compound & symmetry & system & functional & remark & acceptor ionization energy (-/0) [eV] \\
\hline
CuInZrSe₃ & Cmcm & aluminum on the zirconium site & ML-HSE06 & further charges may be stable & 0.00 \\
SrMnO₃ & Pnma & manganese-site vacancy & ML-r2SCAN with HSE06 band edges & further charges may be stable & 1.47 \\
CuAl3As2Se2 & P-4m2 & Si on As's site & ML-DD-RSH-CAM & further charges may be stable & 0.57 \\
Ga₃BAs₄ & I-42m & arsenic self-interstitial & ML-r2SCAN with HSE06 band edges & further charges may be stable & 0.82 \\
Sc₃TlTe₆ & Cmc2₁ & thallium-on-tellurium antisite defect & ML-DD-RSH-CAM & further charges may be stable & 0.71 \\
BaWO₄-II & - & lithium on the barium site & ML-r2SCAN with HSE06 band edges & further charges may be stable & 1.32 \\
Cu₂CdSnSe₂S₂ & Fmm2 & nitrogen on the sulfur site & ML-r2SCAN with HSE06 band edges & further charges may be stable & 0.12 \\
HfO₂ & P2₁/c & aluminum on the hafnium site & ML-HSE06 & further charges may be stable & 0.87 \\
SnNb2O6 & Pnma & Sn vacancy & ML-r2SCAN with HSE06 band edges & further charges may be stable & 0.53 \\
Y₆TeO₁₂ & R-3 & nitrogen on the oxygen site & ML-r2SCAN with HSE06 band edges & further charges may be stable & 2.11 \\
Ba2Sc2(B2O5)(BO3)2 & C2/c & Y on Ba's site & ML-DD-RSH-CAM & further charges may be stable & 6.75 \\
RbZn₂(HPO₄)(PO₄) & P-1 & lithium on the zinc site & ML-HSE06 & further charges may be stable & 0.96 \\
P₂TeS₆ & R3 & nitrogen on the sulfur site & ML-HSE06 & further charges may be stable & 0.35 \\
Ba3Mg3SbOF13 & C2 & K on Ba's site & ML-DD-RSH-CAM & further charges may be stable & 2.38 \\
Y2O3 & C2/m & Ti on Y's site & ML-r2SCAN with HSE06 band edges & further charges may be stable & 4.92 \\
SrZn2(AsO4)2 & P21/c & interstitial O & ML-r2SCAN with HSE06 band edges & further charges may be stable & 2.91 \\
BaMgBiF & P4/nmm & lithium on the magnesium site & ML-r2SCAN+rVV10 with HSE06 band edges & further charges may be stable & 0.01 \\
Na2PdS2 & Cmc21 & Na on Pd's site & ML-DD-RSH-CAM & further charges may be stable & 0.78 \\
Al₄CO₄ & Cmc2₁ & titanium on the aluminum site & ML-HSE06 & further charges may be stable & 5.29 \\
Th₂Se₅ & Pbcn & arsenic on the selenium site & ML-HSE06 & further charges may be stable & 0.00 \\
As₂Te₃ & Ia-3 & arsenic-site vacancy & ML-HSE06 & further charges may be stable & 0.20 \\
Mg₃Sn₂GeAs₆ & I-42d & tin-on-arsenic antisite defect & ML-HSE06 & further charges may be stable & 0.84 \\
CuAlO₂ & R-3m & neodymium on the copper site & ML-HSE06 & further charges may be stable; 4f levels left out & 3.29 \\
BiSe₂ & C2/m & nitrogen on the selenium site & ML-HSE06 & further charges may be stable & 0.47 \\